Estimates for ideal, clean interfaces

estimated r²SCAN+rVV10 predicts that the Ca-terminated orthorhombic perovskite-structured CaTiO3(010)–Be(0001) interface (remark: this method failed a lab check: a work of adhesion's change between two substrates) has a reversible work per unit area to separate the interface into two free surfaces of 1.13 J/m².
estimated r²SCAN+rVV10 gives a Fm-3m Co2MnSi(111)/P6_3/mmc Ti3SiC2(0001) stack a work per unit area to separate the interface into two free surfaces of 4.97 J/m².
estimated r²SCAN+rVV10 predicts that a P6_3/mmc Cr2AlC(0001)/P4/mmm BaNb4O6(001) stack has a work per unit area to separate the interface into two free surfaces of 2.14 J/m².
estimated r²SCAN+rVV10 gives Pm-3m BaNbO3(110) on Fm-3m K2Te(110) (remark: this method failed a lab check: work of separation) a work per unit area to separate the interface into two free surfaces of 0.82 J/m².
estimated r²SCAN+rVV10 gives a P4_2/mnm RuO2(100)/I4/mcm Ta2Ni(110) stack a work per unit area to separate the interface into two free surfaces of 5.52 J/m².
estimated r²SCAN+rVV10 gives I41/amd Sn(100) on C2/m NbTe2(20-1) a work per unit area to separate the interface into two free surfaces of 0.52 J/m².
estimated r²SCAN+rVV10 predicts that I41md TaP(103) on Pbam Ca2SnO4(010) (remark: this method failed a lab check: work of separation) has a work per unit area to separate the interface into two free surfaces of 1.52 J/m².
estimated r²SCAN+rVV10 gives an Ibam V6Si5(110)/P2_1/c MoO2(100) stack a work per unit area to separate the interface into two free surfaces of 2.09 J/m².
estimated r²SCAN+rVV10 gives the Nb-terminated 211 MAX-structured Nb2AlC(0001)–Pd(111) interface (remark: this method has passed no lab check, and failed one on pairs that react) a reversible work per unit area to separate the interface into two free surfaces of 5.46 J/m².
estimated r²SCAN+rVV10 predicts that a P3_121 GeO2(10-10)/P-3m1 ZrSe2(0001) stack has a work per unit area to separate the interface into two free surfaces of 0.76 J/m².
estimated r²SCAN+rVV10 gives R-3c Zr3O(0001) on I4/mmm Ba2SnO4(001) (remark: this method failed a lab check: work of separation) a work per unit area to separate the interface into two free surfaces of 1.23 J/m².
estimated r²SCAN+rVV10 gives a P4_2/mnm SnO2(100)/R-3c TeO3(01-12) stack a work per unit area to separate the interface into two free surfaces of 1.66 J/m².
estimated r²SCAN+rVV10 predicts that an I4_1md TaAs(103)/P4_12_12 TeO2(110) stack (remark: this method failed a lab check: work of separation) has a work per unit area to separate the interface into two free surfaces of 0.99 J/m².
estimated r²SCAN+rVV10 predicts that a P6/mmm ScB2(10-11)/Pnma Co2Si(001) stack has a work per unit area to separate the interface into two free surfaces of 3.64 J/m².
estimated r²SCAN+rVV10 gives a Pnma NiGe(101)/Pmn2_1 Cu2CdSiSe4(010) stack (remark: this method failed a lab check: work of separation) a work per unit area to separate the interface into two free surfaces of 1.2 J/m².
estimated r²SCAN+rVV10 predicts that Cmmm Ta5B6(010) on P6/mmm ZrB2(10-11) has a work per unit area to separate the interface into two free surfaces of 5 J/m².
estimated r²SCAN+rVV10 predicts that a Pmmn Cu3Sn(001)/Fm-3m HgF2(111) stack (remark: this method failed a lab check: work of separation) has a work per unit area to separate the interface into two free surfaces of 1.32 J/m².
estimated r²SCAN+rVV10 predicts that a Fm-3m PbS(110)/Ia-3 Mg3P2(110) stack has a work per unit area to separate the interface into two free surfaces of 1.12 J/m².
estimated r²SCAN+rVV10 gives a P4/mmm MnPt(001)/Fd-3m ZnCr2O4(100) stack (remark: this method failed a lab check: work of separation) a work per unit area to separate the interface into two free surfaces of 2.75 J/m².
estimated r²SCAN+rVV10 predicts that a R3m MoS2(0001)/Pm-3m PbTiO3(110) stack has a work per unit area to separate the interface into two free surfaces of 0.34 J/m².
estimated r²SCAN+rVV10 predicts that F-43m GaP(110) on P43212 Cu2S(100) has a work per unit area to separate the interface into two free surfaces of 0.79 J/m².
estimated r²SCAN+rVV10 gives a P-6m2 WN(10-10)/P6_3/mmc Mg(10-11) stack a work per unit area to separate the interface into two free surfaces of 1.76 J/m².
estimated r²SCAN+rVV10 gives the aluminium diboride-structured YB2(10−11)–Ru(0001) interface (remark: this method has passed no lab check, and failed one on pairs that react) a reversible work per unit area to separate the interface into two free surfaces of 3.93 J/m².
estimated r²SCAN+rVV10 gives a P6_3/m Nb3Se4(11-20)/Pnma PtSi(100) stack a work per unit area to separate the interface into two free surfaces of 1.45 J/m².
estimated r²SCAN+rVV10 predicts that Fm-3m SrO(100) on R-3m NaLuS2(10-14) has a work per unit area to separate the interface into two free surfaces of 0.61 J/m².
estimated r²SCAN+rVV10 predicts that a Pnma Ca2Sn(100)/P2/c ScNbO4(010) stack has a work per unit area to separate the interface into two free surfaces of 1.13 J/m².
estimated r²SCAN+rVV10 gives the B-terminated aluminium diboride-structured NbB2(0001)–Ca(111) interface (remark: this method has passed no lab check, and failed one on pairs that react) a reversible work per unit area to separate the interface into two free surfaces of 3.19 J/m².
estimated r²SCAN+rVV10 predicts that I4/mmm Sr4As2O(001) on I4/mmm OsAl2(001) has a work per unit area to separate the interface into two free surfaces of 1.16 J/m².
estimated r²SCAN+rVV10 gives an I4/mcm V5Si3(101)/Pnma SrCaSn(100) stack (remark: this method failed a lab check: work of separation) a work per unit area to separate the interface into two free surfaces of 1.79 J/m².
estimated r²SCAN+rVV10 gives P6/mmm ScB2(10-11) on P63/mmc Ho(0001) a work per unit area to separate the interface into two free surfaces of 2.98 J/m².
estimated r²SCAN+rVV10 predicts that Fm-3m Fe3Al(111) on Cmcm CrB(010) has a work per unit area to separate the interface into two free surfaces of 5.66 J/m².
estimated r²SCAN+rVV10 gives a Fd-3m ZnRh2O4(110)/Pa-3 PtAs2(110) stack a work per unit area to separate the interface into two free surfaces of 2.49 J/m².